Estimated by a model fitted to DFT

We ran surrogate r2SCAN+rVV10 on P-6m2 WN(10-12) on Immm Li2PdO2(001) (remark: this method failed a lab check: work of separation) and found that its W_sep is 1.7 J m⁻². We ran surrogate r2SCAN+rVV10 on an orthorhombic NbB(111)/tetragonal CuBSe2(110) junction (remark: this method failed a lab check: work of separation) and found that its W_sep is 2.1 J m⁻². We ran surrogate r2SCAN+rVV10 on a fcc Pt(110)/orthorhombic SrRuO3(100) junction and found that its W_sep is 2.8 J m⁻². When Fd-3m MgCu2(111) on I-42d AgInSe2(110) is calculated with surrogate r2SCAN+rVV10 (remark: this method failed a lab check: work of separation), the W_sep is 1.5 J m⁻². When a hexagonal WC(10-10)/antiperovskite Ti3AlN(110) junction is calculated with surrogate r2SCAN+rVV10, the W_sep is 5.3 J m⁻². When P4/mbm Hf3Si2(100) on Fm-3m Al(110) is calculated with surrogate r2SCAN+rVV10, the W_sep is 3.2 J m⁻². When a tetragonal Sr3Ti2O7(001)/tetragonal XeF2(101) junction is calculated with surrogate r2SCAN+rVV10, the W_sep is 0.4 J m⁻². We ran surrogate r2SCAN+rVV10 on a tetragonal MgF2(110)/cubic FeSi(100) junction and found that its W_sep is 0.7 J m⁻². We ran surrogate r2SCAN+rVV10 on a β′-NbRu(101)/rutile IrO2(100) junction and found that its W_sep is 4.9 J m⁻². We ran surrogate r2SCAN+rVV10 on a hexagonal Mg(0001)/β′-NbRu(111) junction and found that its W_sep is 3.1 J m⁻². When a cubic Ir(100)/cubic BaS(100) junction is calculated with surrogate r2SCAN+rVV10 (remark: this method failed a lab check: work of separation), the W_sep is 1.6 J m⁻². When a cubic AuZn(111)/hexagonal Ru7B3(0001) junction is calculated with surrogate r2SCAN+rVV10, the W_sep is 3.6 J m⁻². We ran surrogate r2SCAN+rVV10 on a bcc Mo(110)/orthorhombic Sc2Se3(001) junction (remark: this method failed a lab check: work of separation) and found that its W_sep is 1.8 J m⁻². When a monoclinic Ni3Sn4(001)/cubic AlP(110) junction is calculated with surrogate r2SCAN+rVV10 (remark: this method failed a lab check: work of separation), the W_sep is 1.2 J m⁻². When Pm-3m PrCd(111) on R32 Ni3S2(10-11) is calculated with surrogate r2SCAN+rVV10, the W_sep is 2.5 J m⁻². We ran surrogate r2SCAN+rVV10 on a rhombohedral RbTbS2(10-11)/rhombohedral RbLuSe2(10-11) junction and found that its W_sep is 0.7 J m⁻². When a tetragonal FePt(101)/zircon-type CaCrO4(100) junction is calculated with surrogate r2SCAN+rVV10 (remark: this method failed a lab check: work of separation), the W_sep is 0.9 J m⁻². We ran surrogate r2SCAN+rVV10 on Pm-3m BaSnO3(100) on Pnma SrHfO3(101) and found that its W_sep is 3.1 J m⁻². When a hexagonal Hf5Si3(10-10)/tetragonal Si3Ge(112) [diamond structure (110)] junction is calculated with surrogate r2SCAN+rVV10 (remark: this method failed a lab check: work of separation), the W_sep is 3.5 J m⁻². When R-3m Ti5Al2C3(0001) on C2/m Ga4GeO8(20-1) is calculated with surrogate r2SCAN+rVV10 (remark: this method failed a lab check: work of separation), the W_sep is 3.9 J m⁻². We ran surrogate r2SCAN+rVV10 on a cubic ZrRu(110)/orthorhombic CaZrO3(001) junction (remark: this method failed a lab check: work of separation) and found that its W_sep is 2.3 J m⁻². We ran surrogate r2SCAN+rVV10 on a γ′-Cu3Al(001)/tetragonal TiAlN2(110) [rock salt (100)] junction and found that its W_sep is 1.7 J m⁻². We ran surrogate r2SCAN+rVV10 on an α-Pa(110)/hexagonal MgB2(10-11) junction and found that its W_sep is 3.4 J m⁻². We ran surrogate r2SCAN+rVV10 on a fcc Pd(110)/orthorhombic K2PtS2(001) junction (remark: this method failed a lab check: work of separation) and found that its W_sep is 0.7 J m⁻².